Surrogate-model predictions

Fddd Ag2SO4(011) on Fm-3m K2Te(110)
functional: estimated r2SCAN+rVV10
ideal work of separation (W$_{sep}$): 1.14 J/m²

hexagonal Pt$_2$Si$_3$ (0001) on tetragonal Ta$_5$Si$_3$ (110)
functional: estimated r2SCAN+rVV10
ideal work of separation (W$_{sep}$): 3.64 J/m²

tetragonal MnGa (001) on orthorhombic Ta$_3$N$_5$ (001)
functional: estimated r2SCAN+rVV10
remark: this method failed a lab check: work of separation
ideal work of separation (W$_{sep}$): 2.97 J/m²

Pd (111)/Ca-terminated orthorhombic perovskite-structured CaZrO$_3$ (010) stack
functional: estimated r2SCAN+rVV10
remark: this method failed a lab check: a work of adhesion's change between two substrates
separation work: 1.24 J/m²

P63/mmc Ti2GaN(10-10) on P63/mmc Zr2InN(0001)
functional: estimated r2SCAN+rVV10
ideal work of separation (W$_{sep}$): 2.04 J/m²

Pa-3 PdSb2(100) on I41/amd Mo2N(001)
functional: estimated r2SCAN+rVV10
ideal work of separation (W$_{sep}$): 1.9 J/m²

P63/mcm Ti5Si3(10-10) on Cmcm HfGe2(001)
functional: estimated r2SCAN+rVV10
ideal work of separation (W$_{sep}$): 3.71 J/m²

tetragonal Sn (110) on rhombohedral RbTmS$_2$ (10$\bar{1}$4)
functional: estimated r2SCAN+rVV10
remark: this method failed a lab check: work of separation
ideal work of separation (W$_{sep}$): 0.64 J/m²

cubic TmAu (100) on orthorhombic Ti$_2$Se (100)
functional: estimated r2SCAN+rVV10
ideal work of separation (W$_{sep}$): 3.01 J/m²

cubic AlP (111)A on cubic CeO$_2$ (111)
functional: estimated r2SCAN+rVV10
ideal work of separation (W$_{sep}$): 2.1 J/m²

Pnma Ir2Si(001) on P4/mmm CuAu(001)
functional: estimated r2SCAN+rVV10
ideal work of separation (W$_{sep}$): 3.75 J/m²

cubic V$_3$Sn (111) on trigonal TiSe$_2$ (0001)
functional: estimated r2SCAN+rVV10
ideal work of separation (W$_{sep}$): 2.06 J/m²

cubic ScAl$_3$ (100) on orthorhombic Ga (111)
functional: estimated r2SCAN+rVV10
ideal work of separation (W$_{sep}$): 2.01 J/m²

rhombohedral Ni$_3$S$_2$ (10$\bar{1}$1) on cubic Ta (110)
functional: estimated r2SCAN+rVV10
ideal work of separation (W$_{sep}$): 3.7 J/m²

cubic AgBr (111) on orthorhombic Ta$_3$N$_5$ (001)
functional: estimated r2SCAN+rVV10
ideal work of separation (W$_{sep}$): 1.12 J/m²

tetragonal CdGeAs$_2$ (100) on cubic Cu$_3$TaTe$_4$ (100)
functional: estimated r2SCAN+rVV10
ideal work of separation (W$_{sep}$): 0.71 J/m²

Mg (0001)/FeB-structured ZrSi (111) stack
functional: estimated r2SCAN+rVV10
remark: this method has passed no lab check, and failed one on pairs that react
separation work: 1.82 J/m²

orthorhombic Pt$_2$Ge$_3$ (201) on cubic Mo (100)
functional: estimated r2SCAN+rVV10
ideal work of separation (W$_{sep}$): 4.04 J/m²

Fd-3m Si(111) on P-3m1 CaCd2As2(0001)
functional: estimated r2SCAN+rVV10
ideal work of separation (W$_{sep}$): 1.63 J/m²

monoclinic As$_2$S$_3$ (010) on rhombohedral Sb$_2$Te$_2$Se (0001)
functional: estimated r2SCAN+rVV10
ideal work of separation (W$_{sep}$): 0.26 J/m²

cubic Th (111) on tetragonal Mg$_2$NF (001)
functional: estimated r2SCAN+rVV10
remark: this method failed a lab check: work of separation
ideal work of separation (W$_{sep}$): 1.35 J/m²

cubic YAg (100) on hexagonal Ta$_5$N$_6$ (0001)
functional: estimated r2SCAN+rVV10
ideal work of separation (W$_{sep}$): 2.98 J/m²

rhombohedral Ti$_5$Al$_2$C$_3$ (0001) on cubic ErMg (100)
functional: estimated r2SCAN+rVV10
ideal work of separation (W$_{sep}$): 2.97 J/m²

cubic MgAg (100) on cubic OsSi (100)
functional: estimated r2SCAN+rVV10
remark: this method failed a lab check: work of separation
ideal work of separation (W$_{sep}$): 3.28 J/m²

trigonal PtSe$_2$ (0001) on TaN (11$\bar{2}$0) [P$\bar{6}$m2]
functional: estimated r2SCAN+rVV10
ideal work of separation (W$_{sep}$): 1.6 J/m²

Pm-3m LaPd3(110) on I-42d ZnSnAs2(110)
functional: estimated r2SCAN+rVV10
remark: this method failed a lab check: work of separation
ideal work of separation (W$_{sep}$): 2.23 J/m²

Fm-3m ScS(100) on P63/mmc Hf(10-10)
functional: estimated r2SCAN+rVV10
ideal work of separation (W$_{sep}$): 1.95 J/m²

Ce (111)/rock salt-structured KCl (110) stack
functional: estimated r2SCAN+rVV10
remark: this method failed a lab check: a work of adhesion's change between two substrates
separation work: 0.6 J/m²

Be(0001) on WB(112) (α-MoB structure)
functional: estimated r2SCAN+rVV10
remark: this method has passed no lab check, and failed one on pairs that react
separation work: 3.51 J/m²

tetragonal NbP (101) on orthorhombic PtGe$_2$ (101)
functional: estimated r2SCAN+rVV10
ideal work of separation (W$_{sep}$): 2.5 J/m²

trigonal ZrTe$_2$ (0001) on orthorhombic Ti$_2$Se (010)
functional: estimated r2SCAN+rVV10
ideal work of separation (W$_{sep}$): 1.22 J/m²

P-3m1 AgScSe2(10-12) on Pnma YCuS2(100)
functional: estimated r2SCAN+rVV10
ideal work of separation (W$_{sep}$): 0.83 J/m²